Compound & Theory & Remark & E$_{c}$ − E$_{F}$ at the interface [eV] \\
\hline
tetragonal V$_{3}$B$_{2}$(110)/cubic Bi$_{4}$Si$_{3}$O$_{12}$(110) & ML-r2SCAN+rVV10 with HSE06 band edges & this method failed a lab check & 2.0 \\